Surrogate-model predictions

surrogate r2SCAN+rVV10 gives C2/c Cu6Sn5(001) on I4/mmm Hf3Te2(001) a work of separation W_sep of 0.6 J/m2.

surrogate r2SCAN+rVV10 predicts that P4/nmm PbClF(001) on Fd-3m MgAl2O4(100) has a work of separation W_sep of 1 J/m2.

surrogate r2SCAN+rVV10 predicts that ScS(100) (Fm-3m) grown on Zn3P2(001) (P4_2/nmc) (remark: this method failed a lab check: work of separation) has a work of separation W_sep of 0.5 J/m2.

surrogate r2SCAN+rVV10 predicts that Ta2Se3(10-1) (P2_1/m) grown on Bi2Ir2O7(100) (Fd-3m) has a work of separation W_sep of 0.8 J/m2.

surrogate r2SCAN+rVV10 gives Na(110) on Sr2TiO4(001) (K2NiF4 structure) (remark: this method failed a lab check: a work of adhesion's change between two substrates) a work of separation W_sep of 0.5 J/m2.

surrogate r2SCAN+rVV10 predicts that Ni2Si(101) (Pnma) grown on Na3P(0001) (P6_3/mmc) (remark: this method failed a lab check: work of separation) has a work of separation W_sep of 1.4 J/m2.

surrogate r2SCAN+rVV10 predicts that P-6m2 WC(10-10) on C2/m NbSb2(20-1) has a work of separation W_sep of 2 J/m2.

surrogate r2SCAN+rVV10 gives AuSn4(010) (Ccce) grown on Rb2HgO2(001) (I4/mmm) (remark: this method failed a lab check: work of separation) a work of separation W_sep of 0.3 J/m2.

surrogate r2SCAN+rVV10 gives Au(001) on Ga2O3(11−20) (corundum structure) (remark: this method failed a lab check: a work of adhesion's change between two substrates) a work of separation W_sep of 0.9 J/m2.

surrogate r2SCAN+rVV10 gives Cu(111) (Fm-3m) grown on CaCd2As2(0001) (P-3m1) (remark: this method failed a lab check: work of separation) a work of separation W_sep of 1.4 J/m2.

surrogate r2SCAN+rVV10 predicts that Fm-3m SrF2(110) on R-3m CuAlO2(01-12) has a work of separation W_sep of 1 J/m2.

surrogate r2SCAN+rVV10 predicts that Fm-3m SrS(100) on Fd-3m ZnGa2O4(100) has a work of separation W_sep of 1.2 J/m2.

surrogate r2SCAN+rVV10 predicts that Fd-3m YPt2(110) on Im-3m Li(110) has a work of separation W_sep of 2.6 J/m2.

surrogate r2SCAN+rVV10 gives Im-3m Ta(100) on I4/mcm Nb5Si3(110) a work of separation W_sep of 4.3 J/m2.

surrogate r2SCAN+rVV10 predicts that Ni2B(110) (I4/mcm) grown on TiSb2(112) (I4/mcm) has a work of separation W_sep of 3.1 J/m2.

surrogate r2SCAN+rVV10 gives LaPt2(111) (Fd-3m) grown on DyH2(111) (Fm-3m) a work of separation W_sep of 1.8 J/m2.